Surrogate-model predictions for real and hypothetical materials (not simulated directly).

[ML-r²SCAN] AgCuMgF6 (space group P-31c): vibrational free energy (50 K) = 49.2 meV/atom
[ML-r²SCAN] LiCu3 (space group #65): rms Fermi velocity = 10.2 ×10⁵ m/s
[ML-r²SCAN] Ga3PdAl4 (space group #123): interband ε2 (0.75 eV) = 109
[ML-r²SCAN] LiCdInF6 (space group #102), 300 K: lattice thermal conductivity = 2.22 W/(m K)
[ML-r²SCAN] Ca3CdO4(01-18) (space group #166): estimated gap at face = 2.77 eV
[ML-r2SCAN+rVV10] K3Pb2US6 (space group #12): magnetisation = 0.013 T
[ML-r2SCAN+rVV10] HgBPSe (space group R3m): bulk over shear modulus = 2.24
[ML-r2SCAN+U] CsNb(PO4)2 (space group #12): isochoric specific heat at 298 K = 0.487 J/(g K)
[ML-r2SCAN+rVV10 with HSE06 band edges] cubic BaSnO3(110) covered by perovskite LaRhO3(001), lattice match 2: conduction offset (film less substrate) = 1.28 eV
[ML-r2SCAN+rVV10] ZrC(001) with a Pt(111) overlayer (remark: this method failed a lab check): work of adhesion (at most twice the metal's surface energy) = 3.46 J/m²
[ML-r2SCAN+rVV10] PtCoO2(01−12) with a Sr(111) overlayer (remark: this method failed a lab check): contact angle = 0 degrees
[ML-HSE06] Bi2CuTaO6 (space group #14): estimated band gap with spin-orbit coupling = 2.39 eV
[ML-r²SCAN] BaSr8Au4 (space group C2/m): Young's modulus = 20.5 GPa
[ML-r²SCAN] YTi6Pt (space group #65): interband ε2 (0.75 eV) = 53
[ML-r2SCAN+U] NaCa3Mn4HSi8O23 (space group #1), neutral Si monovacancy (VSi): change of the net moment by a vacancy = 0.036 μB
[ML-r2SCAN+SOC] AgScGeTe4 (space group #82): conduction spin splitting = 0.3 meV
[ML-r²SCAN] Ta11CrGe24 (space group #60): reflectance (633 nm) = 53.7 %
[ML-HSE06] Sm3Y5O12 (space group #217): birefringence = 0.000
[ML-r2SCAN+rVV10] ordered Mg0.75Cd0.25S (space group #121): Young's modulus = 53 GPa
[ML-r²SCAN] Cu2CdTiSe4 (space group #121): largest longitudinal g = 23 mV m/N
[ML-r2SCAN+U] LiSmCoWO6 (space group P21): distance to the next conduction band of its spin = 0.00 eV
[ML-r2SCAN+rVV10] Se18H12BrCu2N4O2 (space group Ama2): electron density of states mass = 6.3 m_e
[ML-r2SCAN+rVV10] orthorhombic Zr2Se(010) grown on L12 NbIr3(110): shortest distance across = 2.47 Å
[ML-r²SCAN] VCa2 (space group P6/mmm): resistivity times mean free path = 30.9 ×10⁻¹⁶ Ω m²